- amorphous SiO2–HfO2 dielectric stack incorporating a layer of Lu–Mo–O with cation fractions of 50% Lu and 50% Mo: ML-r²SCAN (remark: a learned potential made the glass; this method failed a lab check; the HfO2 is largely crystalline) threshold-voltage change (ΔV_TH) -0.12 V
- amorphous SiO2–HfO2 dielectric stack incorporating a layer of Ti–W–O with cation fractions of 75% Ti and 25% W: ML-r²SCAN (remark: a learned potential made the glass; this method failed a lab check; the HfO2 is largely crystalline) threshold-voltage change (ΔV_TH) -0.15 V
- amorphous SiO2–HfO2 dielectric stack incorporating a layer of Sc–La–O with cation fractions of 75% Sc and 25% La: ML-r²SCAN (remark: a learned potential made the glass; this method failed a lab check; the HfO2 is largely crystalline) threshold-voltage change (ΔV_TH) -0.28 V
- amorphous SiO2–HfO2 dielectric stack incorporating a layer of Gd–Tl–O with cation fractions of 75% Gd and 25% Tl: ML-r²SCAN (remark: a learned potential made the glass; this method failed a lab check; the HfO2 is largely crystalline) threshold-voltage change (ΔV_TH) -0.64 V
- amorphous SiO2–HfO2 dielectric stack incorporating a layer of Mo–Zr–O with cation fractions of 75% Mo and 25% Zr: ML-r²SCAN (remark: a learned potential made the glass; this method failed a lab check; the HfO2 is largely crystalline) threshold-voltage change (ΔV_TH) -0.21 V
- amorphous SiO2–HfO2 dielectric stack incorporating a layer of Sr–Te–O with cation fractions of 75% Sr and 25% Te: ML-r²SCAN (remark: a learned potential made the glass; this method failed a lab check; the HfO2 is largely crystalline) threshold-voltage change (ΔV_TH) -1.02 V
- amorphous SiO2/HfO2 with an oxide layer of 75% Sm and 25% Lu: ML-r²SCAN (remark: a learned potential made the glass; this method failed a lab check; the HfO2 is largely crystalline) threshold-voltage change (ΔV_TH) -0.43 V
- amorphous SiO2/HfO2 with an oxide layer of 75% V and 25% Ga: ML-r²SCAN (remark: a learned potential made the glass; this method failed a lab check; the HfO2 is largely crystalline) threshold-voltage change (ΔV_TH) -0.11 V
- amorphous SiO2–HfO2 dielectric stack incorporating a layer of Ca–Sm–O with cation fractions of 50% Ca and 50% Sm: ML-r²SCAN (remark: a learned potential made the glass; this method failed a lab check; the HfO2 is largely crystalline) threshold-voltage change (ΔV_TH) -0.72 V
- amorphous SiO2–HfO2 dielectric stack incorporating a layer of Li–Ti–O with cation fractions of 50% Li and 50% Ti: ML-r²SCAN (remark: a learned potential made the glass; this method failed a lab check; the HfO2 is largely crystalline) threshold-voltage change (ΔV_TH) -0.63 V
- amorphous SiO2/HfO2 with an oxide layer of 50% Sr and 50% Ra: ML-r²SCAN (remark: a learned potential made the glass; this method failed a lab check; the HfO2 is largely crystalline) threshold-voltage change (ΔV_TH) -1.19 V
- amorphous SiO2–HfO2 dielectric stack incorporating a layer of Yb–Ca–O with cation fractions of 75% Yb and 25% Ca: ML-r²SCAN (remark: a learned potential made the glass; this method failed a lab check; the HfO2 is largely crystalline) threshold-voltage change (ΔV_TH) -0.44 V